Crystal & Space group & Case & Method & Remark & Result \\
\hline
C14H10N4 & P21/c & neutral C vacancy, C-rich & ML-r2SCAN+rVV10 & - & ΔEf 0.2 eV \\
Mn5RhCu2 & Immm & - & ML-DFT (r2SCAN) & - & plasma frequency 3.2 eV \\
Ba3ZnRhI3O13 & P1 & at 300 K & ML-DFT (r2SCAN) & - & isotope-pure lattice thermal conductivity (LTC) 1.2 W/(m K) \\
Al0.25Ga0.75Sb–InAs0.6875P0.3125 heterointerface grown on GaSb(110) & - & - & ML-HSE06 + spin-orbit coupling & this method failed a lab check & valence band offset Ev(Al0.25Ga0.75Sb) − Ev(InAs0.6875P0.3125) 0.6 eV \\
InAs–In0.1875Al0.75Ga0.0625As0.8125Sb0.1875 heterointerface grown on InP(001) & - & - & ML-HSE06 + spin-orbit coupling & this method failed a lab check & valence band offset Ev(InAs) − Ev(In0.1875Al0.75Ga0.0625As0.8125Sb0.1875) 0.3 eV \\
PbSeO4F2 & P21/c, no. 14 & - & ML-hybrid DFT (HSE06) & - & predicted E_gap 2.9 eV \\
TiTe2–1L Sb2Te3 interface & - & - & ML-r2SCAN+rVV10 with HSE06 band edges & this method failed a lab check & electron barrier height 0.4 eV \\
InNaK7Se7 & C2221, no. 20 & (011) surface plane & ML-DFT (r2SCAN) & - & IP 3.5 eV \\
amorphous Hf81Nb19 oxide & - & - & ML-r2SCAN with HSE06's shift & a learned potential made the glass; this method failed a lab check & predicted optical band gap Eg from the Tauc plot 4.4 eV \\
monolayer PdSe2 on Ni(100) & - & - & ML-r2SCAN+rVV10 with HSE06 band edges & this method failed a lab check & electron barrier height 1.0 eV \\
La2BaTe4 & Cmcm, no. 63 & (130) surface plane & ML-DFT (r2SCAN) & - & IP 4.8 eV \\
Ag2Ba4N & I4/mmm, no. 139 & - & ML-DFT (r2SCAN) & without LO-TO splitting & highest Γ-point phonon frequency 270 cm^-1 \\